Machine-learning estimates, not calculations

crystal & symmetry & system & theory & result \\
\hline
θ-Al$_{2}$O$_{3}$ & C2/m, monoclinic & $\mathrm{O_{i}}$-$\mathrm{Cl_{O}}$ complex & surrogate HSE06 hybrid DFT & binding energy (positive if they attract) (Cl_O(+1) + O_i(-2) → Cl_O–O_i(-1)) 1.95 eV \\
monoclinic HfO$_{2}$ & P2$_{1}$/c, monoclinic & $\mathrm{La_{Hf}}$-$\mathrm{B_{Hf}}$ complex & estimated HSE06 hybrid DFT & binding energy (positive if they attract) (Fermi level at mid-gap) 0.7 eV \\